Surrogate-model predictions

* 4H-carborundum (space group P6₃mc, hexagonal), substitutional O on the Si site paired with substitutional S on the C site (OSi–SC): ML-predicted DFT-HSE06 (remark: shallow levels aren't counted) (+2/+1) defect level above the top of the valence band 1.74 eV
* corundum (aluminum(III) oxide), substitutional Te on the O site paired with substitutional Zr on the Al site (TeO–ZrAl): ML-predicted DFT-HSE06 binding energy for Te_O[0] + Zr_Al[-1] + e⁻ -> (Te_O–Zr_Al)[-2] (> 0 is attractive) 1.02 eV
* hafnium(IV) oxide (space group Pca2₁, orthorhombic), substitutional N on the O site paired with substitutional Re on the Hf site (NO–ReHf): surrogate DFT-HSE06 (remark: shallow levels aren't counted) (-1/-2) defect level above the top of the valence band 4.85 eV
* hexagonal lanthanum sesquioxide, substitutional Cl on the O site paired with a La monovacancy (ClO–VLa): estimated DFT-HSE06 binding energy for Cl_O[+1] + V_La[-3] -> (Cl_O–V_La)[-2] (> 0 is attractive) 1.67 eV
* monoclinic gallium sesquioxide, F at an interstitial site paired with H at an interstitial site (Fᵢ–Hᵢ): ML-DFT-HSE06 binding energy for Fᵢ[-1] + Hᵢ[+1] -> (Fᵢ–Hᵢ)[0] (> 0 is attractive) 0.97 eV
* aluminium nitride, substitutional C on the N site paired with substitutional La on the Al site (CN–LaAl): ML-predicted DFT-HSE06 (remark: shallow levels aren't counted) (+4/+3) defect level above the top of the valence band 0.42 eV
* β-trisilicon tetranitride, substitutional Sr on the Si site paired with K at an interstitial site (Sr_Si–Kᵢ): ML-DFT-HSE06 (remark: shallow levels aren't counted) (+1/0) defect level above the top of the valence band 1.12 eV
* gallium monophosphide, substitutional Te on the P site paired with Co at an interstitial site (Te_P–Coᵢ): ML-DFT-HSE06 binding energy for neutral defects (> 0 is attractive) 0.53 eV
* 2H-MoS2 (space group P63/mmc), interstitial K next to interstitial Mo: ML-estimated DFT-HSE06 binding energy for Kᵢ[+1] + Moᵢ[+2] -> (Kᵢ–Moᵢ)[+3] (> 0 is attractive) -0.66 eV
* zinc monoxide, substitutional S on the O site paired with Cl at an interstitial site (S_O–Clᵢ): ML-estimated DFT-HSE06 binding energy for neutral defects (> 0 is attractive) 0.07 eV
* alpha-quartz silicon(IV) oxide (space group P3₂21, trigonal), substitutional C on the Si site paired with substitutional Te on the O site (CSi–TeO): ML-predicted DFT-HSE06 binding energy for EF at the CBM (> 0 is attractive) 2.62 eV
* monoclinic zirconium(IV) oxide (space group P2₁/c, monoclinic), substitutional Mg on the Zr site paired with Cu at an interstitial site (Mg_Zr–Cuᵢ): estimated DFT-HSE06 binding energy for neutral defects (> 0 is attractive) 6.06 eV
* HfZrO4 (space group Pc), Be on Zr's site next to Li on Zr's site, an ordered alloy: estimated DFT-HSE06 binding energy for Be_Zr[-1] + Li_Zr[-1] -> (Be_Zr–Li_Zr)[-2] (> 0 is attractive) 1.27 eV
* elemental silicon, Ag at a substitutional site paired with vanadium at an interstitial site: ML-estimated DFT-HSE06 (remark: shallow levels aren't counted) (+2/+1) defect level below the bottom of the conduction band 1.01 eV
* c-boron monoarsenide, substitutional Nb on the B site paired with K at an interstitial site (Nb_B–Kᵢ): ML-estimated DFT-HSE06 binding energy for Nb_B[+1] + Kᵢ[+1] -> (Nb_B–Kᵢ)[+2] (> 0 is attractive) -0.08 eV
* magnesium monoxide, interstitial Re diffusion, triply positive: ML-estimated DFT-r2SCAN migration barrier 1.66 eV
* zinc-blende GaAs (space group F-43m), vacancy of As next to interstitial F: estimated DFT-HSE06 (remark: shallow levels aren't counted) (+2/0) defect level above the top of the valence band 0.27 eV
* wurtzite GaN (space group P63mc), W on Ga's site next to interstitial F: surrogate DFT-HSE06 binding energy for W_Ga[+2] + Fᵢ[-1] -> (W_Ga–Fᵢ)[+1] (> 0 is attractive) 1.34 eV
* indium gallium zinc oxide (space group P2/m, monoclinic), substitutional Ca on the Ga site paired with substitutional Zr on the Zn site (CaGa–ZrZn), ordered alloy phase: ML-DFT-HSE06 binding energy for EF at midgap (> 0 is attractive) 0.77 eV